Estimates for ideal, clean interfaces

{"formula": "P4/mbm V3B2(100) on Imm2 Cu2SnTe3(010)", "xc": "ML-r²SCAN+rVV10", "work per unit area to separate the interface into two free surfaces [J/m2]": 2.4}
{"formula": "hexagonal MoS2 (0001)/orthorhombic HfGeTe4 (010)", "xc": "ML-r²SCAN+rVV10", "work per unit area to separate the interface into two free surfaces [J/m2]": 0.2}
{"formula": "rhombohedral Sb2TeSe2 (0001)/trigonal CaMg2Bi2 (0001)", "xc": "ML-r²SCAN+rVV10", "work per unit area to separate the interface into two free surfaces [J/m2]": 0.4}
{"formula": "cubic Ir (111)/CsCl-type HoHg (110)", "xc": "ML-r²SCAN+rVV10", "work per unit area to separate the interface into two free surfaces [J/m2]": 3.8}
{"formula": "hexagonal NbAu2 (11-20)/tetragonal BaSrTi2O6 (100) [perovskite (110)]", "xc": "ML-r²SCAN+rVV10", "remark": "this method failed a lab check: work of separation", "work per unit area to separate the interface into two free surfaces [J/m2]": 1.5}
{"formula": "cubic NbRuSb (100)/orthorhombic Ba2PdF6 (100)", "xc": "ML-r²SCAN+rVV10", "work per unit area to separate the interface into two free surfaces [J/m2]": 1.4}
{"formula": "orthorhombic PtSi (011)/orthorhombic Zr3AlN (001)", "xc": "ML-r²SCAN+rVV10", "work per unit area to separate the interface into two free surfaces [J/m2]": 3.4}
{"formula": "cubic ZnSe (110)/cubic SrS (100)", "xc": "ML-r²SCAN+rVV10", "work per unit area to separate the interface into two free surfaces [J/m2]": 0.3}
{"formula": "P63/mmc RhTe(10-10) on P63/m Nb3S4(10-10)", "xc": "ML-r²SCAN+rVV10", "work per unit area to separate the interface into two free surfaces [J/m2]": 1.2}
{"formula": "perovskite LaLuO3 (100)/cubic RbF (100)", "xc": "ML-r²SCAN+rVV10", "work per unit area to separate the interface into two free surfaces [J/m2]": 0.7}
{"formula": "half-Heusler DyNiSb (110)/orthorhombic Na2PtO2 (001)", "xc": "ML-r²SCAN+rVV10", "work per unit area to separate the interface into two free surfaces [J/m2]": 1.2}
{"formula": "cubic Ca (100)/cubic HfW2 (111)", "xc": "ML-r²SCAN+rVV10", "work per unit area to separate the interface into two free surfaces [J/m2]": 2.4}
{"formula": "hexagonal PtSn (10-11)/fcc Pb (111)", "xc": "ML-r²SCAN+rVV10", "work per unit area to separate the interface into two free surfaces [J/m2]": 1.9}
{"formula": "tetragonal WB (001)/rhombohedral Y6WO12 (01-12)", "xc": "ML-r²SCAN+rVV10", "remark": "this method failed a lab check: work of separation", "work per unit area to separate the interface into two free surfaces [J/m2]": 1.3}
{"formula": "CsCl-type NdZn (100)/bcc V (111)", "xc": "ML-r²SCAN+rVV10", "work per unit area to separate the interface into two free surfaces [J/m2]": 3.4}
{"formula": "cubic Cu3VS4 (100)/cubic GaP (100)", "xc": "ML-r²SCAN+rVV10", "work per unit area to separate the interface into two free surfaces [J/m2]": 1.2}
{"formula": "AlF3 (11−20) covered by La (001)", "xc": "ML-r²SCAN+rVV10", "remark": "this method failed a lab check: a work of adhesion's change between two substrates", "reversible work per unit area to separate the interface into two free surfaces [J/m2]": 0.7}
{"formula": "P63/m Ti3Se4(10-10) on P4/nmm NdOCl(001)", "xc": "ML-r²SCAN+rVV10", "remark": "this method failed a lab check: work of separation", "work per unit area to separate the interface into two free surfaces [J/m2]": 0.5}
{"formula": "orthorhombic ScSi (010)/PbFCl-type LaSF (001)", "xc": "ML-r²SCAN+rVV10", "remark": "this method failed a lab check: work of separation", "work per unit area to separate the interface into two free surfaces [J/m2]": 1}
{"formula": "orthorhombic Ag2BaSnS4 (001)/B1 NaI (100)", "xc": "ML-r²SCAN+rVV10", "work per unit area to separate the interface into two free surfaces [J/m2]": 0.2}
{"formula": "R-3m RbDyO2(10-14) on Fm-3m KI(110)", "xc": "ML-r²SCAN+rVV10", "work per unit area to separate the interface into two free surfaces [J/m2]": 0.3}
{"formula": "Fm-3m Cu(100) on I4/mcm W2B(001)", "xc": "ML-r²SCAN+rVV10", "work per unit area to separate the interface into two free surfaces [J/m2]": 4.7}
{"formula": "orthorhombic RuP2 (101)/orthorhombic Ba2PdF6 (100)", "xc": "ML-r²SCAN+rVV10", "work per unit area to separate the interface into two free surfaces [J/m2]": 1.1}
{"formula": "cubic ZrMo2 (110)/hexagonal AlN (11-20)", "xc": "ML-r²SCAN+rVV10", "remark": "this method failed a lab check: work of separation", "work per unit area to separate the interface into two free surfaces [J/m2]": 2.7}
{"formula": "B2 TiRe (110)/orthorhombic Fe3Al2Si4 (010)", "xc": "ML-r²SCAN+rVV10", "work per unit area to separate the interface into two free surfaces [J/m2]": 4.2}
{"formula": "NiGe (111) covered by CuZn (110)", "xc": "ML-r²SCAN+rVV10", "remark": "this method has passed no lab check, and failed one on pairs that react", "reversible work per unit area to separate the interface into two free surfaces [J/m2]": 2.3}
{"formula": "MAX-phase Ti2AlN (0001)/tetragonal SrWO4 (001)", "xc": "ML-r²SCAN+rVV10", "remark": "this method failed a lab check: work of separation", "work per unit area to separate the interface into two free surfaces [J/m2]": 2}
{"formula": "cubic CoSi2 (110)/hexagonal NbN (10-11)", "xc": "ML-r²SCAN+rVV10", "work per unit area to separate the interface into two free surfaces [J/m2]": 3.7}
{"formula": "cementite-type Cr3C (010)/C15 YRh2 (111)", "xc": "ML-r²SCAN+rVV10", "work per unit area to separate the interface into two free surfaces [J/m2]": 4.3}
{"formula": "hexagonal ScB2 (11-20)/fcc Cu (111)", "xc": "ML-r²SCAN+rVV10", "work per unit area to separate the interface into two free surfaces [J/m2]": 3.4}
{"formula": "P63/mmc MnAs(10-11) on R-3 BaSnF6(11-20)", "xc": "ML-r²SCAN+rVV10", "remark": "this method failed a lab check: work of separation", "work per unit area to separate the interface into two free surfaces [J/m2]": 0.6}
{"formula": "Cmce Ga(100) on Pnma ThS2(001)", "xc": "ML-r²SCAN+rVV10", "remark": "this method failed a lab check: work of separation", "work per unit area to separate the interface into two free surfaces [J/m2]": 1}